Surrogate-model predictions

ML-r²SCAN+rVV10 gives TmIn3(100) on top of NbAs(101) a work of separation of 2.33 J/m².

ML-r²SCAN+rVV10 gives TiAl(101) deposited on Al2SiO5(001) (remark: this method failed a lab check: a work of adhesion's change between two substrates) a work of separation of 1.26 J/m².

ML-r²SCAN+rVV10 gives CoSn(0001) on top of NbBO4(110) (remark: this method failed a lab check: work of separation) a work of separation of 1.78 J/m².

ML-r²SCAN+rVV10 gives Zr(0001) deposited on MoC(10−10) (remark: this method has passed no lab check, and failed one on pairs that react) a work of separation of 5.68 J/m².

ML-r²SCAN+rVV10 predicts that TiGe2(111) on top of VB2(10-12) has a work of separation of 3.16 J/m².

ML-r²SCAN+rVV10 gives V3B2(201) on top of InP(110) (remark: this method failed a lab check: work of separation) a work of separation of 2.62 J/m².

ML-r²SCAN+rVV10 predicts that YNiBi(110) on top of BaMgF4(010) has a work of separation of 0.54 J/m².

ML-r²SCAN+rVV10 gives TaRu(110) on top of BeS(100) (remark: this method failed a lab check: work of separation) a work of separation of 2.15 J/m².